* SrTi2SnO6 (Pmn2_1, No. 31): ML-DFT-HSE06 density 5.28 g/cm³